{"compound": "Ca3WO6(010) (P21/c)/Ga7Te10(01-12) (R32) stack", "method": "ML-r2SCAN+rVV10 with HSE06 band edges", "valence band offset Ev(Ca3WO6) − Ev(Ga7Te10) [eV]": -2.98}
{"compound": "CdAs2O6(10-10) (P-31m)/Ge(100) (Fd-3m) stack", "method": "ML-r2SCAN+rVV10 with HSE06 band edges", "valence band offset Ev(CdAs2O6) − Ev(Ge) [eV]": -3.88}
{"compound": "F-43m ScPtSb(110) on C2/c CaGa4O7(20-1)", "method": "ML-r2SCAN+rVV10 with HSE06 band edges", "valence band offset Ev(ScPtSb) − Ev(CaGa4O7) [eV]": 3.88}
{"compound": "BaAl2O4(0001) (P6322)/RbTbSe2(10-11) (R-3m) stack", "method": "ML-r2SCAN+rVV10 with HSE06 band edges", "remark": "4f levels left out", "valence band offset Ev(BaAl2O4) − Ev(RbTbSe2) [eV]": -2.07}
{"compound": "Pmn21 Ag3PS4(110) on Fm-3m SrF2(111)", "method": "ML-r2SCAN+rVV10 with HSE06 band edges", "valence band offset Ev(Ag3PS4) − Ev(SrF2) [eV]": 3.94}
{"compound": "F-43m CuBr(110) on R-3m KNdS2(10-14)", "method": "ML-r2SCAN+rVV10 with HSE06 band edges", "remark": "4f levels left out", "valence band offset Ev(CuBr) − Ev(KNdS2) [eV]": 0.86}
{"compound": "SrP(10-10) (P-62m)/CsF(100) (Fm-3m) stack", "method": "ML-r2SCAN+rVV10 with HSE06 band edges", "valence band offset Ev(SrP) − Ev(CsF) [eV]": 6.01}
{"compound": "NdScO3(001) (Pnma)/CaH2(100) (Pnma) stack", "method": "ML-r2SCAN+rVV10 with HSE06 band edges", "remark": "4f levels left out", "valence band offset Ev(NdScO3) − Ev(CaH2) [eV]": -1.21}